crystal, symmetry, case, method, remark, result
La2MnAlTlO7, P-1, -, ML-GW (G0W0@r2SCAN), -, predicted electronic band gap 1.6 eV
Al0.0625Ga0.9375N/ZnO on GaN(0001), -, -, ML-HSE06 with spin–orbit coupling, this method failed a lab check, ΔEc (ZnO relative to Al0.0625Ga0.9375N) -0.5 eV
Sr3MoN4, Pmn21, "neutral Sr vacancy, Sr-rich", ML-r²SCAN, -, ΔEf 5.3 eV
In2AsP(110) with a Nb2AlC overlayer, -, -, ML-r2SCAN with HSE06 band edges, this method failed a lab check, Schottky barrier to the conduction band -0.2 eV
InZnAuLa, F-43m, -, ML-r²SCAN, -, compression modulus 75 GPa
(11-20)-oriented NiTb7I12 surface, R-3, -, ML-r²SCAN, 4f levels left out, valence band maximum below the vacuum level 4.1 eV
(01-11)-oriented Rb2FrH3 surface, P-3m1, from the bulk band edges, ML-r²SCAN, -, valence band maximum below the vacuum level 3.1 eV
Pt(100) contact to monolayer BiOCl, -, -, ML-r2SCAN+rVV10, -, work of adhesion W_adh for rigid separation 0.6 J/m2
(100)-oriented Sc3Y2Ge4 surface, P2_1/c, -, ML-r²SCAN, -, oxygen adsorption energy calculated with the r²SCAN functional -2.5 eV
Rh4HfLaSc2, R-3m, -, ML-r²SCAN, -, compression modulus 129 GPa
TaPd2Ga3, P4/mmm, (116) surface, ML-GGA-PBEsol, -, surface energy γ 1.4 J/m2
"glassy Sc–Ge–Te–Se (5 at.% Sc, 5 at.% Ge, 19 at.% Te and 71 at.% Se)", -, -, ML-r2SCAN+D3, a learned potential made the glass, formation energy -0.1 eV per atom